Estimated by a model fitted to DFT

Compound & Theory & Remark & Result \\
\hline
rock salt-structured ZrC(110)/Ir(111) interface & surrogate r²SCAN+rVV10 & this method has passed no lab check, and failed one on pairs that react & work of separation (WoS) 4.89 J m-2 \\
P63/mmc ScTe(10-10) on P63/mmc PtSn(10-11) & surrogate r²SCAN+rVV10 & - & work of interfacial separation 1.38 J m-2 \\
Hf$_5$Te$_4$(110) [I4/m]/TaN(10$\bar{1}$0) [P$\bar{6}$m2] & surrogate r²SCAN+rVV10 & - & work of interfacial separation 1.55 J m-2 \\
Pmmn CuTe(001) on I4/mmm La2BiO2(101) & surrogate r²SCAN+rVV10 & - & work of interfacial separation 0.72 J m-2 \\
Fm-3m Ca(110) on P6/mmm YbSi2(11-21) & surrogate r²SCAN+rVV10 & - & work of interfacial separation 2.23 J m-2 \\
As(0001) [R$\bar{3}$m]/Sc$_3$InN(100) [Pm$\bar{3}$m] & surrogate r²SCAN+rVV10 & - & work of interfacial separation 1.76 J m-2 \\
P42/mnm Bi2MgO6(110) on Cmc21 Sr2Nb2O7(010) & surrogate r²SCAN+rVV10 & - & work of interfacial separation 0.77 J m-2 \\
BaZrO$_3$(110) [Pm$\bar{3}$m]/Lu$_2$Ti$_2$O$_7$(110) [Fd$\bar{3}$m] & surrogate r²SCAN+rVV10 & - & work of interfacial separation 1.51 J m-2 \\
Pm-3m YZn(100) on Fm-3m HfN(100) & surrogate r²SCAN+rVV10 & - & work of interfacial separation 2.18 J m-2 \\
ZnSnF$_6$(01$\bar{1}$2) [R$\bar{3}$]/HfO$_2$(210) [Pca2$_1$] & surrogate r²SCAN+rVV10 & - & work of interfacial separation 1.28 J m-2 \\
YMg(100) [Pm$\bar{3}$m]/BaHI(001) [P4/nmm] & surrogate r²SCAN+rVV10 & this method failed a lab check: work of separation & work of interfacial separation 0.5 J m-2 \\
P63/mmc C(0001) on F-43m ScNiBi(100) & surrogate r²SCAN+rVV10 & this method failed a lab check: work of separation & work of interfacial separation 0.55 J m-2 \\
Cu(111) on KMgF3(110) (cubic perovskite structure) & surrogate r²SCAN+rVV10 & this method failed a lab check: a work of adhesion's change between two substrates & work of separation (WoS) 0.49 J m-2 \\
I41/amd Sn(110) on Pna21 ZnGeN2(100) & surrogate r²SCAN+rVV10 & this method failed a lab check: work of separation & work of interfacial separation 1.54 J m-2 \\
ScNi$_2$(111) [Fd$\bar{3}$m]/CaAg(010) [Cmcm] & surrogate r²SCAN+rVV10 & - & work of interfacial separation 2.44 J m-2 \\
orthorhombic perovskite-structured CaSnO$_3$(001)/Ca(001) interface & surrogate r²SCAN+rVV10 & this method failed a lab check: a work of adhesion's change between two substrates & work of separation (WoS) 3.13 J m-2 \\
Y(0001) on NaTaO3(010) (orthorhombic perovskite structure) & surrogate r²SCAN+rVV10 & this method failed a lab check: a work of adhesion's change between two substrates & work of separation (WoS) 1.25 J m-2 \\
P63/mmc Lu(10-11) on I4/mcm Hf2Ge(101) & surrogate r²SCAN+rVV10 & - & work of interfacial separation 2.97 J m-2 \\
RuO$_2$(100) [P4$_2$/mnm]/NiGe(101) [Pnma] & surrogate r²SCAN+rVV10 & - & work of interfacial separation 2.19 J m-2 \\
P-421c Pd4Se(100) on Pnma YFeO3(001) & surrogate r²SCAN+rVV10 & this method failed a lab check: work of separation & work of interfacial separation 1.88 J m-2 \\
CuRhO$_2$(10$\bar{1}$4) [R$\bar{3}$m]/RuSb$_2$(110) [Pnnm] & surrogate r²SCAN+rVV10 & - & work of interfacial separation 1.83 J m-2 \\
Os(0001) [P6$_3$/mmc]/Ta$_5$B$_6$(010) [Cmmm] & surrogate r²SCAN+rVV10 & - & work of interfacial separation 6.57 J m-2 \\
I-42d CuInSe2(110) on Pna21 BiInO3(010) & surrogate r²SCAN+rVV10 & - & work of interfacial separation 1.07 J m-2 \\
Nb$_4$N$_5$(001) [I4/m]/LaPb$_3$(100) [Pm$\bar{3}$m] & surrogate r²SCAN+rVV10 & - & work of interfacial separation 2.03 J m-2 \\
NiMnSb(110) [F$\bar{4}$3m]/ThO$_2$(110) [Fm$\bar{3}$m] & surrogate r²SCAN+rVV10 & this method failed a lab check: work of separation & work of interfacial separation 1.73 J m-2 \\
Au(110) [Fm$\bar{3}$m]/AuBr(001) [P4$_2$/ncm] & surrogate r²SCAN+rVV10 & this method failed a lab check: work of separation & work of interfacial separation 0.5 J m-2 \\
SrPd$_5$(10$\bar{1}$0) [P6/mmm]/LiZn(111) [Fd$\bar{3}$m] & surrogate r²SCAN+rVV10 & - & work of interfacial separation 3.02 J m-2 \\
Ba$_2$PCl(10$\bar{1}$4) [R$\bar{3}$m]/CuBS$_2$(110) [I$\bar{4}$2d] & surrogate r²SCAN+rVV10 & - & work of interfacial separation 0.86 J m-2 \\
Fm-3m TaC(100) on Fm-3m InTe(111) & surrogate r²SCAN+rVV10 & - & work of interfacial separation 0.97 J m-2 \\
Al$_2$O$_3$(11$\bar{2}$0) (corundum type)/AgMg(110) interface & surrogate r²SCAN+rVV10 & this method failed a lab check: a work of adhesion's change between two substrates & work of separation (WoS) 1.08 J m-2 \\
TaS$_3$(10$\bar{2}$) [P2$_1$/m]/Zr$_2$Si(001) [I4/mcm] & surrogate r²SCAN+rVV10 & - & work of interfacial separation 3.08 J m-2 \\
Cs$_2$S$_3$(010) [Cmc2$_1$]/NaCl(100) [Fm$\bar{3}$m] & surrogate r²SCAN+rVV10 & - & work of interfacial separation 0.22 J m-2 \\